All results below come from a machine-learned surrogate that estimates what the named method would give; none is a calculation or measurement. Some random noise has been added.

The short answer is that the surrogate r2SCAN meta-GGA relaxed work of separation for Au(001) on rutile-type SiO$_{2}$(110) with oxygen impurities at 9.5e14 cm⁻² where the two meet (remark: not checked against measurements) is 0.9 J/m².
Within the surrogate HSE06 hybrid DFT approximation, the pair binding energy for neutral pair from neutral constituents (isolated defects minus complex) for P_Se-Co_W in 2H-WSe₂ (P6₃/mmc, No. 194) takes the value 0.28 eV.
When a Mg–Ba defect pair (Mg(Ge)–Ba(Ge)) in zinc-blende SiGe (F4̄3m, cubic, ordered alloy structure) is treated with surrogate HSE06 hybrid DFT, the binding energy E_b (neutral defects, > 0 is attractive) is 2.0 eV.
What does surrogate r2SCAN+rVV10 give for the relaxed work of separation (cost per unit area of detaching the film, with the impurity on the more favourable face) of an interface holding sulfur at a coverage of 1/4 ML between Co(0001) and Y$_{2}$SiO$_{5}$($\bar{1}$11) (remark: this method failed a lab check: a work of adhesion's change between two substrates)? 0.60 J/m².
The complex binding energy (isolated defects minus complex) for neutral defects obtained with surrogate HSE06 hybrid DFT for the (Li(In)–Bi(As)) defect complex in CuAu-I ordered In0.5Ga0.5As (alloy in an ordered configuration) is about 0.6 eV.
At the surrogate HSE06 hybrid DFT level, the pair binding energy (> 0 is attractive) for neutral pair from neutral constituents for a defect pair of an Y-on-Ge substitution and a Nb-on-Si substitution in zinc-blende SiGe (ordered alloy structure) is 3.5 eV.
Note that the surrogate HSE06 hybrid DFT pairing energy (isolated defects minus complex) for neutral defects for P at the Te position paired with vanadium at the Cd position in CdTe is 1.97 eV.
Using surrogate HSE06 hybrid DFT, we find that the trapping energy (energy released when the neutral cluster binds one more neutral interstitial) for a monovacancy with four Bi substituted in its first shell in diamond-cubic Ge (Fd-3m, #227) after capturing the oxygen interstitial is 0.71 eV.
For Bi on Sn's site next to Re on Sn's site in rutile SnO2 (P42/mnm), the Eb (neutral pair from neutral constituents, positive means attraction) at the surrogate HSE06 hybrid DFT level of theory is 3.0 eV.
The predicted relaxed adhesion energy (work per area to split the interface, minimized over which surface keeps the impurity) for Ag(111) on Ta-terminated ε-TaN-type TaN(0001) with hydrogen at a dose of 2.1e14 cm^-2 between them (remark: this method has passed no lab check, and failed one on pairs that react), using surrogate r2SCAN+rVV10, is 3.2 J/m².
The predicted relaxed work of adhesion for the In(101)/polar orthorhombic hafnia-type HfO$_{2}$(100) boundary decorated with 7.9 atoms of phosphorus per square nanometre (remark: not checked against measurements), using surrogate r2SCAN meta-GGA, is about 0.6 J/m².
The surrogate r2SCAN meta-GGA value of the segregation energy (negative when the best interface site is more stable than a site inside the semiconductor) for one hydrogen atom in an interstitial position at an interface site in the Al$_{0.8}$Y$_{0.2}$O$_{1.5}$/Ge(001) stack (remark: an idealized interface; a learned potential made the glass) is -1.8 eV.
For a layer of Ir(001) on a substrate of IrO$_{2}$(110) with boron at an areal density of 13.8 nm^-2 sandwiched between them (remark: not checked against measurements), the relaxed separation work expected from surrogate r2SCAN meta-GGA is 2.8 J/m².
The surrogate HSE06 hybrid DFT functional places the Eb (isolated defects minus complex) for neutral defects for Bi on Ge's site next to interstitial Zr in diamond-cubic Ge (Fd-3m) at 0.65 eV.
The surrogate HSE06 hybrid DFT data give the binding energy (positive if they attract) (between neutral defects) for a defect pair of Nb at a substitutional site and an interstitial Cl atom in Si (silicon) as 3.0 eV.
Checked the surrogate HSE06 hybrid DFT association energy for neutral pair from neutral constituents (positive if bound) for the Ta_Zn–Crᵢ center in zinc telluride (ZnTe) (F4̄3m, no. 216) and got 2.3 eV.
The relaxed adhesion energy (work per area to split the interface, minimized over which surface keeps the impurity) for Rh(111)/WO$_{3}$(010) with 5.4e14 zirconium atoms per square centimetre between film and substrate (remark: not checked against measurements), according to surrogate r2SCAN meta-GGA, is 2.2 J/m².
Our surrogate HSE06 hybrid DFT estimate of the association energy (neutral pair from neutral constituents, energy cost of separating the pair) for a nearest-neighbor Hf_i–Ru_i pair in zinc blende SiGe (an ordered alloy) is 1.42 eV.
